Rough figures, taken from calculations and perturbed at random.

In the case of Ti dissolved in Ir at 450 K, the GB segregation free energy from approximate r2SCAN is about -0.19 eV.
The approximate r2SCAN with HSE06 band edges number for the φBp of the YRh5/SiGe (100) interface (remark: this method failed its lab check) is 0.28 eV.
What does approximate r2SCAN give for the energy change on moving the impurity from the interior of GaN to the interior of In0.25Ga0.75N of Fe in place of Ga or In at the interface of In0.25Ga0.75N on GaN(0001) (2.85×10¹⁴ per cm²) (remark: a nearly equal site gives another shift)? -0.1 eV.
We consider interstitial argon (Ar_i) diffusion in ordered ferroelectric Hf0.5Zr0.5O2 (neutral) (remark: r2SCAN's barrier changed by -0.35 eV from the smaller supercell to the larger, so it may not be converged in the cell's size), for which the approximate r2SCAN upper limit on E_mig for (0 1 0) in-plane diffusion is 2.37 eV.
Property: energy of segregation to the interface from within In0.5Al0.5As; system: Sc replacing Al, Ga or In at the interface of In0.5Al0.5As grown on (001) In0.5Ga0.5As (1.44×10¹⁴ cm⁻²); approximate HSE06 value: -0.03 eV.
The ΦBn shift for an amorphous Ti0.50Si0.50 contact on Si (wide sample 9) with Se in place of the Si atom at site 8 in the film (adjacent to 5 Ti and 3 Si), according to approximate r2SCAN (VASP, relaxed, k points: 3), is 0.01 eV.
According to approximate r2SCAN, the energy of segregation to the interface from within Al0.25Ga0.75As for Cu as an interstitial at the interface of Al0.25Ga0.75As on GaAs(001) (1.56×10¹⁴ per cm²) equals about 0.0 eV.
The predicted unrelaxed work of separation W_sep for Ti3C2Cl2/ML GeSe, using approximate r2SCAN+rVV10, is 0.40 J m⁻².
With the approximate r2SCAN functional, the (0/2-) defect level above the top of the valence band for scandium replacing hafnium adjacent to scandium replacing hafnium (ScHf–ScHf) in baddeleyite-type hafnium oxide works out to 0.53 eV.
Within the approximate r2SCAN approximation, the segregation energy normalised per defect for a Σ3 (110) twist boundary in tungsten with interstitial oxygen at position 1 takes the value -1.7 eV.
The table lists the approximate HSE06 association energy (energy cost of separating the pair) for Fermi level in the middle of the gap for germanium at a substitutional site adjacent to carbon at a substitutional site (GeSi–CSi) in silicon as about 0.4 eV.
Approximate r2SCAN+rVV10 work of separation per unit area for I4/mmm ZrAl3 (001)/P4/nmm ThOTe (001) (remark: this method failed a lab check: work of separation): about 1.18 J m⁻².
For a-Ti0.50Si0.50/Si contact sample #3 with Si-site Sn in the film (site #4, neighbors 7 × Ti, 3 × Si), the ΦBn shift at the approximate HSE06 + SOC level of theory is -0.02 eV.
At the approximate HSE06 level, the (2-/3-) defect level above the top of the valence band for an oxygen interstitial defect adjacent to a silicon-site vacancy (O_i–V_Si) in β-silicon nitride (P6_3/m, no. 176) (remark: v_Si–O_i(-2) can rearrange into a lower defect; v_Si–O_i can rearrange into a lower defect) is about 2.73 eV.
Question: For a nitrogen interstitial defect adjacent to tin replacing hafnium (N_i–Sn_Hf) in monoclinic hafnium oxide (P2_1/c, no. 14) (remark: Sn_Hf–N_i(+5) may not be converged), what is the (5+/3+) defect level above the top of the valence band in approximate PBE0? Answer: about 0.6 eV.
We report the approximate PBE0 (2+/0) defect level above the top of the valence band for an oxygen–hafnium divacancy (VO–VHf) in hafnon (hafnium silicate) (remark: the host may rearrange around v_Hf–v_O(+2)) as 0.62 eV.
